formula  space group  functional  conduction band spin-splitting energy [meV]
MgO9Ra3V2  P-3m1, #164  ML-r²SCAN + SOC  0.0
MgMnO3  R3c, #161  ML-r²SCAN + SOC  0.8
KNaNiTe2  Cmc21  ML-r²SCAN + SOC  7.0
La2O4Sr  Ama2, #40  ML-r²SCAN + SOC  0.0
S6Sb2TiTl2  C2/m, #12  ML-r²SCAN + SOC  0.0
Ag2PtTeO6  Fm-3m  ML-r²SCAN + SOC  0.0
CsLuS2  R-3m, #166  ML-r²SCAN + SOC  0.0
Ga2SnS4  I-42m  ML-r²SCAN + SOC  12.8